Q: What does ML-r²SCAN+rVV10 give for the CoSi2 (111)/1L-SnSe2 contact?
A: The unrelaxed work of separation is 1.18 J/m².

Q: What does ML-r²SCAN+rVV10 give for the Sn (101)/1L-h-BN contact?
A: The unrelaxed work of separation is 0.27 J/m².

Q: What does ML-r²SCAN+rVV10 give for the Pd (110)/1L-GaTe contact?
A: The unrelaxed work of separation is 1.57 J/m².

Task: estimate the ML-r²SCAN+rVV10 result for the Au (110)/1L-WSSe (S side down) contact.
Answer: unrelaxed work of separation 0.76 J/m²